Machine-learning estimates, not calculations

Task: estimate the ML-r2SCAN+rVV10 result for the La(111)/AlF3(11−20) interface (remark: this method failed a lab check: a work of adhesion's change between two substrates).
Answer: ideal work of separation 0.77 J/m²

Q: What does ML-r2SCAN+rVV10 give for Pm-3m SrTl(111) on P4/mmm PdHg(110)?
A: The ideal work of separation is 1.66 J/m².

Task: estimate the ML-r2SCAN+rVV10 result for cubic LuPd(110) deposited on antifluorite Rh2P(110).
Answer: ideal work of separation 3.36 J/m²

Q: What does ML-r2SCAN+rVV10 give for the Ca(001)/LiTaO3(10−10) interface (remark: this method failed a lab check: a work of adhesion's change between two substrates)?
A: The ideal work of separation is 1.4 J/m².

Q: What does ML-r2SCAN+rVV10 give for orthorhombic LaRh(111) deposited on antifluorite Ir2P(100)?
A: The ideal work of separation is 3.79 J/m².

Q: What does ML-r2SCAN+rVV10 give for Pnma SrNbO3(010) on Fd-3m LaMg2(100)?
A: The ideal work of separation is 1.88 J/m².

Task: estimate the ML-r2SCAN+rVV10 result for fcc Au(110) deposited on CsCl-type PrHg(100).
Answer: ideal work of separation 3.24 J/m²

Task: estimate the ML-r2SCAN+rVV10 result for β-Ta2N(10-10) deposited on tetragonal Mo5Ge3(101).
Answer: ideal work of separation 4.5 J/m²